junction between In0.25Al0.4375Ga0.3125N and Cd0.25Zn0.75O, (0001) orientation, at the in-plane lattice constant of Mg0.3125Zn0.6875O by ML-HSE06+SOC (remark: this method failed a lab check) => conduction band discontinuity ΔEc (positive if higher in the second layer) -0.71 eV
junction between In0.3125Ga0.6875As0.8125P0.1875 and GaSb, (001) orientation, at the in-plane lattice constant of GaSb by ML-HSE06+SOC (remark: this method failed a lab check) => conduction band discontinuity ΔEc (positive if higher in the second layer) 0.75 eV
junction between Hg0.3125Cd0.6875Se and ZnTe, (001) orientation, at the in-plane lattice constant of GaSb by ML-HSE06+SOC (remark: this method failed a lab check) => conduction band discontinuity ΔEc (positive if higher in the second layer) 1.67 eV
junction between InAs and In0.5625Al0.4375P, (001) orientation, at the in-plane lattice constant of GaAs0.3125Sb0.6875 by ML-HSE06+SOC (remark: this method failed a lab check) => conduction band discontinuity ΔEc (positive if higher in the second layer) 0.88 eV